Machine-learning estimates, not calculations

{"formula": "PtSn(10-11)/MnTe(10-10)", "xc": "ML-r2SCAN+rVV10", "remark": "this method failed a lab check: work of separation", "W_sep [J/m^2]": 1.48}